Estimated by a model fitted to DFT

monoclinic ZrO2 in P21/c, Cl on O's site next to interstitial K / ML-predicted hybrid DFT (HSE06) / complex binding energy for Cl<sub>O</sub><sup>+</sup> + K<sub>i</sub><sup>+</sup> → (Cl<sub>O</sub>–K<sub>i</sub>)<sup>2+</sup> (> 0 is attractive): 0.01 eV
polar orthorhombic HfO<sub>2</sub> in Pca2<sub>1</sub>, #29, N–As defect pair (N<sub>O</sub>–As<sub>Hf</sub>) / estimated hybrid DFT (HSE06) / complex binding energy for As<sub>Hf</sub><sup>+</sup> + N<sub>O</sub><sup>+</sup> → (As<sub>Hf</sub>–N<sub>O</sub>)<sup>2+</sup> (> 0 is attractive): 1.07 eV
rock-salt MgO, vacancy–P defect pair (V<sub>Mg</sub>–P<sub>Mg</sub>) / surrogate hybrid DFT (HSE06) / complex binding energy for P<sub>Mg</sub><sup>+</sup> + V<sub>Mg</sub><sup>2-</sup> → (P<sub>Mg</sub>–V<sub>Mg</sub>)<sup>-</sup> (> 0 is attractive): 1.36 eV
InGaZnO4 in P2/m, Se on O's site next to interstitial F, an ordered alloy / ML-estimated hybrid DFT (HSE06) / complex binding energy for neutral pair from neutral constituents (> 0 is attractive): 0.96 eV